Estimates, from a fitted model

Each compound, then its ML-estimated band gap [eV]
Zn0.45Be0.55Se = 3.8
La3Mo(ClO2)3 = 3.4
Mn2TeSe0.9S0.1 (P63mc) = 2.5
Lu4Ti5Ge3O22 = 3.6
Ba2SiSe2S2 = 3.4
Bi0.85Sb0.15TeCl = 0.75
Nb0.5Ta0.5BO4 = 4.5
Bi2Te1.8O1.2 = 0.31
Sn0.83Ge0.17Se = 0.9
La(CuS)3 = 1.6
Pd2VGe2CrSe10 = 0.9
BaSbOF9 (P21/c) = 3.4
Ba5Zn(Ga2Se5)3 = 2.6
V5Re3NiS16 = 0.41
CaS0.04O0.96 = 6.3
Hf0.7Ti0.3Se2 = 0.44
LiInSiS4 = 3.6
Y2NiO4 = 3.4
ZnBi2O4 = 2.5
Mg3Tl4Ag3As3S11 = 2.2
BiSnBSe4 = 1.1
RbZrAgTe3 = 0.54
KAsS2 = 2.2
ordered Ga0.5In1.5S3 (P21/m) = 2.4
Rb2Mn1.8Zn0.2O3 = 2.8
Ni0.05Mg0.95F2 = 8.8
SrGaF4 = 6.8
ErGeO3 = 4.9
LiGa0.7Te2In0.3 = 1.8
Ta2Tl4O11 = 2.4
NdBaAgSe3 = 2.1
Si0.06Ge0.94 = 0.78